Surrogate-model predictions

{"compound": "tetragonal Y2BiO2 (001) on top of hexagonal NbN (10-10)", "method": "estimated r²SCAN+rVV10", "work of separation [J/m2]": 2.9}
{"compound": "hexagonal Hf5Si3 (10-10) on top of orthorhombic Ru5Si3 (010)", "method": "estimated r²SCAN+rVV10", "work of separation [J/m2]": 4.8}
{"compound": "cubic MgRh2O4 (110) on top of orthorhombic Ca2Ga2O5 (010)", "method": "estimated r²SCAN+rVV10", "work of separation [J/m2]": 1.7}
{"compound": "cubic Ir3Ge7 (110) on top of cubic CsPbBr3 (110)", "method": "estimated r²SCAN+rVV10", "remark": "this method failed a lab check: work of separation", "work of separation [J/m2]": 0.8}
{"compound": "tetragonal Pd4S (100) on top of wolframite NiWO4 (120)", "method": "estimated r²SCAN+rVV10", "remark": "this method failed a lab check: work of separation", "work of separation [J/m2]": 1.3}
{"compound": "hexagonal V2AlC (10-10) on top of monoclinic ZnWO4 (110)", "method": "estimated r²SCAN+rVV10", "remark": "this method failed a lab check: work of separation", "work of separation [J/m2]": 2.1}
{"compound": "Au(111) on Y2Si2O7(111) (thortveitite structure)", "method": "estimated r²SCAN+rVV10", "remark": "this method failed a lab check: a work of adhesion's change between two substrates", "work of separation [J/m2]": 0.6}
{"compound": "hexagonal TaSi2 (10-10) on top of cubic PtSn2 (110)", "method": "estimated r²SCAN+rVV10", "work of separation [J/m2]": 2.3}
{"compound": "Imm2 Cu2GeTe3(121) on Fm-3m Ir(111)", "method": "estimated r²SCAN+rVV10", "work of separation [J/m2]": 2.5}
{"compound": "α-Mg3Sb2 (0001) on top of orthorhombic Ag3AsS4 (010)", "method": "estimated r²SCAN+rVV10", "work of separation [J/m2]": 1.1}
{"compound": "Ba (110) in contact with Pd2Si (10−11)", "method": "estimated r²SCAN+rVV10", "remark": "this method has passed no lab check, and failed one on pairs that react", "work of separation [J/m2]": 2.2}
{"compound": "D022 NbGa3 (101) on top of orthorhombic SrSn (010)", "method": "estimated r²SCAN+rVV10", "work of separation [J/m2]": 1.3}
{"compound": "cubic TiRu (110) on top of hexagonal BaAgP (10-12)", "method": "estimated r²SCAN+rVV10", "remark": "this method failed a lab check: work of separation", "work of separation [J/m2]": 2.2}
{"compound": "cuprite Cu2O (110) on top of cubic RbI (110)", "method": "estimated r²SCAN+rVV10", "work of separation [J/m2]": 0.8}
{"compound": "cubic BAs (110) on top of rhombohedral Ba2BiSbO6 (11-20)", "method": "estimated r²SCAN+rVV10", "work of separation [J/m2]": 1.8}
{"compound": "fcc Co (110) on top of orthorhombic W2C (101)", "method": "estimated r²SCAN+rVV10", "work of separation [J/m2]": 5.1}
{"compound": "I4/mmm WSi2(101) on Pm-3n V3Si(111)", "method": "estimated r²SCAN+rVV10", "work of separation [J/m2]": 4.3}
{"compound": "tetragonal W5Si3 (100) on top of rhombohedral RbNdO2 (0001)", "method": "estimated r²SCAN+rVV10", "remark": "this method failed a lab check: work of separation", "work of separation [J/m2]": 0.5}
{"compound": "tetragonal Hf3Si2 (100) on top of cubic K2Se (111)", "method": "estimated r²SCAN+rVV10", "remark": "this method failed a lab check: work of separation", "work of separation [J/m2]": 0.9}
{"compound": "I41/amd Sn(100) on Pm-3m BaSnO3(110)", "method": "estimated r²SCAN+rVV10", "remark": "this method failed a lab check: work of separation", "work of separation [J/m2]": 1.2}
{"compound": "Cmcm Zr3AlN(010) on R-3m CuInO2(01-12)", "method": "estimated r²SCAN+rVV10", "remark": "this method failed a lab check: work of separation", "work of separation [J/m2]": 3.9}
{"compound": "oP10-CrB4 (100) on top of rhombohedral Bi4Se3 (0001)", "method": "estimated r²SCAN+rVV10", "work of separation [J/m2]": 2.1}
{"compound": "tetragonal MoO2 (001) on top of cubic BeSe (100)", "method": "estimated r²SCAN+rVV10", "remark": "this method failed a lab check: work of separation", "work of separation [J/m2]": 2.4}
{"compound": "Ca(001) on Mo2N(001) (anti-anatase structure)", "method": "estimated r²SCAN+rVV10", "remark": "this method has passed no lab check, and failed one on pairs that react", "work of separation [J/m2]": 1.8}
{"compound": "Pm-3m AuZn(111) on R-3 NiTiO3(0001)", "method": "estimated r²SCAN+rVV10", "remark": "this method failed a lab check: work of separation", "work of separation [J/m2]": 1.6}
{"compound": "orthorhombic Pd2B (101) on top of hexagonal Cr2AlC (0001)", "method": "estimated r²SCAN+rVV10", "work of separation [J/m2]": 4.5}
{"compound": "Fe (110) in contact with HfSi2 (111)", "method": "estimated r²SCAN+rVV10", "remark": "this method has passed no lab check, and failed one on pairs that react", "work of separation [J/m2]": 4}
{"compound": "hexagonal Pd2Si (0001) on top of 4H SiC (11-20)", "method": "estimated r²SCAN+rVV10", "remark": "this method failed a lab check: work of separation", "work of separation [J/m2]": 2.7}
{"compound": "P6/mmm YbSi2(11-20) on P-62m CaAgAs(0001)", "method": "estimated r²SCAN+rVV10", "remark": "this method failed a lab check: work of separation", "work of separation [J/m2]": 1}
{"compound": "rutile RuO2 (101) on top of cubic CoGa (110)", "method": "estimated r²SCAN+rVV10", "work of separation [J/m2]": 2}
{"compound": "I41/amd Mo2N(101) on Fm-3m Pt(100)", "method": "estimated r²SCAN+rVV10", "work of separation [J/m2]": 5.4}
{"compound": "L12 Ni3Si (100) on top of orthorhombic IrGe (001)", "method": "estimated r²SCAN+rVV10", "work of separation [J/m2]": 3.9}